Surrogate-model predictions for known or invented materials:

ML-r2SCAN+rVV10 run on cubic GeTe(100) on trigonal BaMg2Sb2(0001) (remark: this method failed a lab check) finished: ideal work of separation = 0.68 J/m2
ML-r2SCAN+rVV10 run on cubic NaCl(100) on cubic Li3Sb(100), lattice match 3 (remark: this method failed a lab check) finished: ideal work of separation = 0.45 J/m2
ML-r2SCAN+rVV10 run on delafossite PtCoO2(0001) on cubic SrF2(111) (remark: this method failed a lab check) finished: ideal work of separation = 1.13 J/m2
ML-r2SCAN+rVV10 run on cubic ScF3(110) on monoclinic Lu2WO6(100) (remark: this method failed a lab check) finished: ideal work of separation = 1.56 J/m2
ML-r2SCAN+rVV10 run on cubic InAs(110) on chalcopyrite AgInTe2(001), lattice match 2 (remark: this method failed a lab check) finished: ideal work of separation = 0.81 J/m2
ML-r2SCAN+rVV10 run on orthorhombic PtGeSe(010) on orthorhombic SrNbO3(010) (remark: this method failed a lab check) finished: ideal work of separation = 1.60 J/m2
ML-r2SCAN+rVV10 run on Heusler Co2FeSi(111) on cubic InAs(110), lattice match 2 (remark: this method failed a lab check) finished: ideal work of separation = 2.47 J/m2
ML-r2SCAN+rVV10 run on hexagonal Ti2AlC(0001) on α-SnWO4(010) (remark: this method failed a lab check) finished: ideal work of separation = 2.60 J/m2
ML-r2SCAN+rVV10 run on trigonal MgO2H2(0001) on cubic C(110) (remark: this method failed a lab check) finished: ideal work of separation = 0.32 J/m2
ML-r2SCAN+rVV10 run on trigonal HfSe2(0001) on orthorhombic Hf3AlN(001) (remark: this method failed a lab check) finished: ideal work of separation = 1.34 J/m2
ML-r2SCAN+rVV10 run on Pnma PdSi(101) on P-4m2 AlInP2(100) [zincblende (110)], fit 2 (remark: this method failed a lab check) finished: ideal work of separation = 1.55 J/m2
ML-r2SCAN+rVV10 run on F-43m LiZnP(110) on Pm-3m Sr3BiN(110) (remark: this method failed a lab check) finished: ideal work of separation = 0.88 J/m2